Ni4Co6Fe3Cr2Mn (C2/m) by ML-r2SCAN meta-GGA → plasma frequency 3.48 eV
C15H13BrO5S (P21/c) by ML-r2SCAN+rVV10 → mean electron mass 6.8 m_e